Surrogate-model predictions

{"formula": "InGaZnO4", "sg": "P2/m", "case": "O on In's site next to Sr on Zn's site, an ordered alloy", "xc": "ML-estimated HSE06", "binding energy (positive if they attract) (O_In(+1) + Sr_Zn(0) → O_In–Sr_Zn(+1)) [eV]": 0.93}
{"formula": "HfO2", "sg": "Pca21", "case": "N on O's site next to S on O's site", "xc": "ML-HSE06", "binding energy when E_F lies at the host's own trapped hole's level [eV]": -4.36}
{"formula": "bulk hexagonal BN", "case": "Ga on B's site next to Si on B's site", "xc": "ML-predicted HSE06", "fixed-charge binding energy for Ga_B(0) + Si_B(0) → Ga_B–Si_B(0) [eV]": 0.27}
{"formula": "zinc-blende GaP", "sg": "F-43m", "case": "Ca on the Ga sublattice and one Zn atom in place of a host Ga atom on neighbouring sites", "xc": "estimated HSE06", "E_B (neutral) [eV]": 0.1}
{"formula": "wurtzite GaN", "case": "N vacancy as a nearest neighbour of one Se atom in place of a host N atom", "xc": "surrogate HSE06", "energy released by the reaction Se_N(+1) + v_N(+1) → Se_N–v_N(+2) [eV]": -0.11}
{"formula": "baddeleyite (ZrO2)", "case": "Sb replacing a Zr atom beside F at an O site", "xc": "ML-estimated HSE06", "E_B (neutral) [eV]": 2.25}
{"formula": "zinc-blende InP", "sg": "F-43m", "case": "H_i interstitial beside sodium on the indium site", "xc": "ML-predicted HSE06", "pair binding energy for a Fermi level at the valence band's top [eV]": 0.92}
{"formula": "beta-Ga2O3", "sg": "C2/m", "case": "Se on the O sublattice with Mg on the Ga sublattice as its nearest neighbour", "xc": "estimated HSE06", "binding energy (positive if they attract) (Mg_Ga(-1) + Se_O(+4) → Mg_Ga–Se_O(+3)) [eV]": 2.1}
{"formula": "zinc-blende SiGe", "case": "Mn atom at an interstitial site beside P substituting for Ge, an ordered alloy", "xc": "ML-predicted HSE06", "energy gain upon P_Ge(+1) + Mn_i(0) → P_Ge–Mn_i(+1) [eV]": 0.17}
{"formula": "4H-SiC", "sg": "P63mc", "case": "Li at an interstitial site immediately neighbouring an interstitial C atom", "xc": "estimated HSE06", "stabilization energy of the pair in C_i(-1) + Li_i(+1) → C_i–Li_i(0) [eV]": 1.93}
{"formula": "diamond cubic Si", "case": "Ag_Si substitutional defect with the Ge_Si substitutional defect as its nearest neighbour", "xc": "estimated HSE06", "binding energy of the 0 complex [eV]": 0.11}
{"formula": "bulk 2H-MoS2", "case": "F on S's site next to Sc on Mo's site", "xc": "ML-HSE06", "binding energy with the Fermi level at the valence band's top [eV]": 1.43}